Surrogate-model predictions

ML-predicted HSE06 predicts that the Li_La-V_La complex in hexagonal La2O3 has a binding energy (Fermi level at mid-gap) of -0.5 eV.

surrogate HSE06 gives Sc replacing a Ti atom paired with Y replacing a Ti atom in rutile (TiO2) (remark: shallow levels aren't counted) a 0/-2 level relative to the VBM of 0.59 eV.

ML-estimated HSE06 predicts that a complex of Ba at an Al site and substitutional Mn on the Al sublattice in wurtzite AlN in P63mc has a complex binding energy, Ba_Al(0) + Mn_Al(+1) → Ba_Al–Mn_Al(+1) of 1.02 eV.

ML-predicted HSE06 gives Ge on Ga's site next to interstitial Cu in monoclinic Ga2O3 a binding energy at E_F = the conduction band's bottom of 0.73 eV.

surrogate HSE06 gives an interstitial Na atom immediately neighbouring a single Mo atom replacing In in bixbyite In2O3 in Ia-3 a binding energy (positive if they attract) (Mo_In(+2) + Na_i(+1) → Mo_In–Na_i(+3)) of -0.66 eV.

surrogate HSE06 gives Au on the Si sublattice next to Be at an interstitial site in 4H-SiC (remark: shallow levels aren't counted) a transition level above valence band (+1/0) of 0.71 eV.

ML-estimated r2SCAN gives S migration by the interstitial mechanism in Y2O3 in Ia-3 (bixbyite, charge +2) a rate-limiting migration barrier of 1.65 eV.

surrogate HSE06 predicts that a complex of an As_O substitution and an extra, interstitial Li atom in wurtzite ZnO has a binding energy with pair and constituents neutral of 1.79 eV.